Read every value below as a machine-learned estimate of what the stated method would give, not as a calculation or measurement. Some random noise has been added.

ML-estimated HSE06 predicts the association energy for neutral pair from neutral constituents (energy cost of separating the pair) for the Ba-Pd pair (BaGe–PdGe) in germanium (Ge) to be about 1.9 eV.
For a vacant site bordered by one In and two As in substitutional positions in Ge (germanium), the ML-estimated HSE06 full dissociation energy (cost of separating the cluster into a vacancy and individual dopants, all neutral) is about 4.5 eV.
In the ML-estimated HSE06 description of the vacancy-dopant cluster BiMg3V in Si, the total neutral-cluster binding energy is 7.1 eV.
Evaluating the binding energy of the complex (positive if bound) for neutral defects for a pair made of substitutional Ti and an interstitial Co atom in silicon with ML-estimated HSE06 gives 0.80 eV.
